At the ML-r2SCAN+rVV10 level, YCu₃Sc₂S₆ (space group R3, rhombohedral) shows a mean electron effective mass of 1.04 m_e. At the ML-r2SCAN+rVV10 level, Ba₃TeSe₂ (space group P-1, triclinic) shows a mean electron effective mass of 0.44 m_e. At the ML-r2SCAN+rVV10 level, N₁₄H₁₀CaO₆ (space group P2/c, monoclinic) shows a mean electron effective mass of 12.0 m_e. At the ML-r²SCAN level, Y₃NbO₇ (space group P-1, triclinic) shows a mean electron effective mass of 2.46 m_e.